Values estimated by a neural network for known or invented materials:

Formula  Symmetry  Functional  Result
Br2HNO2Se4  P21/c  ML-r2SCAN+rVV10  valence-band hole effective mass 2.42 mₑ
Pb3S4Sb2Te2  R-3m  ML-r2SCAN+rVV10  valence-band hole effective mass 0.250 mₑ
Ga7O10RaSr2  C2/c  ML-r2SCAN  valence-band hole effective mass 2.09 mₑ
Cr4GeO18Ti5  P1  ML-r2SCAN+U  valence-band hole effective mass 10.2 mₑ
Be6S8Se3TeZn3  Cm  ML-r2SCAN+rVV10  valence-band hole effective mass 0.71 mₑ
Cl8H2MoTl  P-1  ML-r2SCAN+U+rVV10  valence-band hole effective mass 3.4 mₑ
CaSrTe2  P4/nmm  ML-r2SCAN+rVV10  valence-band hole effective mass 0.65 mₑ
Y3Cr5O12  Ia-3d  ML-r2SCAN+U  valence-band hole effective mass 6.6 mₑ
CoFO3Sb  P21/c  ML-r2SCAN+U  valence-band hole effective mass 16.8 mₑ
BaMn2O5Sr  P4/mmm  ML-r2SCAN+U  valence-band hole effective mass 2.20 mₑ
Cu4MnS7Si2  C2  ML-r2SCAN  valence-band hole effective mass 1.84 mₑ
O6Rh2SnZn  Cm  ML-r2SCAN+rVV10  valence-band hole effective mass 3.4 mₑ
FeO6Sr5  C2/m  ML-r2SCAN+U  valence-band hole effective mass 23.0 mₑ
AgAlS4Zn2  I-42m  ML-r2SCAN  valence-band hole effective mass 1.29 mₑ
CaO11SnSrTi2Zn4  Cmcm  ML-r2SCAN+rVV10, averaged at 300 K  direction-averaged hole mass 2.60 mₑ
F6GeKTl  R-3  ML-r2SCAN  valence-band hole effective mass 3.5 mₑ
Ca5Zn5Re4N16  C2/m  ML-r2SCAN  valence-band hole effective mass 2.55 mₑ
magnesium dimolybdate  P-3m1  ML-r2SCAN+U  valence-band hole effective mass 6.4 mₑ
InO24P3Sb3V3  P21  ML-r2SCAN  valence-band hole effective mass 14.8 mₑ
C15H12O2S  P-1  ML-r2SCAN+rVV10  valence-band hole effective mass 7.9 mₑ
C24H12Br4O8S8  C2/m  ML-r2SCAN+rVV10  valence-band hole effective mass 3.2 mₑ
PoAcO2I  P21/m  ML-r2SCAN+rVV10  valence-band hole effective mass 1.21 mₑ
H2O6P2Th  P-3m1  ML-r2SCAN+rVV10  valence-band hole effective mass 2.31 mₑ
C2H16Au4O18P2U2  P-1  ML-r2SCAN+rVV10  valence-band hole effective mass 4.6 mₑ
Ce2LiRb3S6  C2/m  ML-r2SCAN+rVV10  valence-band hole effective mass 3.4 mₑ
CH3O3VSn  P21  ML-r2SCAN+rVV10  valence-band hole effective mass 2.94 mₑ
BeCrF6Sn  P1  ML-r2SCAN+U+rVV10  valence-band hole effective mass 21.9 mₑ
K2MnCrCl6  I4/m  ML-r2SCAN+U+rVV10  valence-band hole effective mass 3.09 mₑ
Ba3LiO21Ta3Ti5  Cmc21  ML-r2SCAN  valence-band hole effective mass 4.4 mₑ
AlSrCaYO6  P222  ML-r2SCAN  valence-band hole effective mass 3.3 mₑ
C10H8N2O7P2Sn3  P-1  ML-r2SCAN+rVV10  valence-band hole effective mass 3.15 mₑ
F12Ga2OS  P-3c1  ML-r2SCAN  valence-band hole effective mass 21.5 mₑ